The numbers that follow are not calculations or measurements: all are machine-learned estimates of what the specified method would give. Some random noise has been added.

According to surrogate HSE06, the neutral-pair binding energy for one W atom in an interstitial position captured by a vacancy on the Ge sublattice in SiGe (F-43m) equals about 2.54 eV.
Applied to the defect in germanium made by adding an extra Pd atom between lattice sites to the B3V complex (remark: all defects neutral), surrogate HSE06 gives the interstitial-to-cluster binding energy as 3.2 eV.
Surrogate HSE06 predicts the neutral-pair binding energy for a single Cr interstitial next to interstitial vanadium in silicon to be 0.9 eV.
Entry for the P_Si substitutional defect immediately neighbouring one Pd atom in place of a host Si atom in SiGe, ordered as zinc blende (the real alloy is random): surrogate HSE06 binding energy (energy released when two neutral defects form a neutral pair) = 1.7 eV.
The neutral-pair binding energy obtained with surrogate HSE06 for Si (Fd-3m) containing F substituting for Si and an extra Ru atom between lattice sites as nearest neighbours is 3.0 eV.
Surrogate HSE06 | a complex of the H_Ge substitutional defect and Bi substituting for Ge at nearest-neighbour separation in Ge (Fd-3m) | complex binding energy (sum of the two neutral formation energies minus that of the neutral pair) | 1.5 eV
Within the surrogate HSE06 approximation, the total binding energy (neutral cluster relative to all its separate neutral parts, positive if bound) for the dopant-decorated vacancy TeN3V in germanium takes the value 8.2 eV.
Method: surrogate HSE06; property: binding energy (neutral pair relative to its separate neutral parts, positive if bound); structure: the 1NN complex of the O interstitial with Pd substituting for Si in Si; value: 0.5 eV.
With surrogate HSE06, the neutral binding energy (referenced to the two isolated neutral defects, positive if pairing is favoured) for the nearest-neighbour configuration of a single F interstitial and the Ga_Ge substitutional defect in SiGe is about 0.9 eV.
The table lists the surrogate HSE06 association energy (energy released on pairing, with all species neutral) for the Ru_i defect in the first coordination shell of Cu at a site normally held by Si in SiGe, ordered as zinc blende (the real alloy is random) as 1.5 eV.
Modelling the complex formed when interstitial W joins the C3V cluster in Si (Fd-3m) with surrogate HSE06, one finds that the trap binding energy (last interstitial only, all species neutral, positive if trapped) is 3.71 eV.
Within surrogate HSE06, the interstitial-to-cluster binding energy for an extra Ni atom between lattice sites held at a vacant site bordered by one Mg in substitutional positions in silicon (remark: all defects neutral) comes to 2.3 eV.
Within surrogate HSE06, the pair binding energy (energy of the isolated neutral defects minus that of the neutral pair) for the nearest-neighbour configuration of the Cr_i defect and one Pd atom in an interstitial position in silicon comes to about 1.1 eV.
The surrogate HSE06 incremental binding energy (separate cluster and interstitial minus the combined complex, all neutral) for a dopant-vacancy complex of composition C3V in Si (Fd-3m) with an interstitial Cu atom attached is 3.0 eV.
Our surrogate HSE06 estimate of the capture energy (drop in energy on adding one neutral interstitial to the neutral cluster) for Si containing one Al atom in an interstitial position attached to the dopant-decorated vacancy Ga4V is 2.65 eV.
The incremental binding energy (separate cluster and interstitial minus the combined complex, all neutral) obtained with surrogate HSE06 for an extra Fe atom between lattice sites held at a vacant site bordered by one Sn in substitutional positions in Si is 2.62 eV.
The surrogate HSE06 value of the binding energy (separated minus paired, all defects neutral) for a single Mn atom replacing Si immediately neighbouring the Cl_i defect in Si (Fd-3m) is 0.70 eV.
The association energy (energy released on pairing, with all species neutral) obtained with surrogate HSE06 for O on a host lattice site directly beside one Al atom in place of a host Ge atom in germanium is about 1.56 eV.
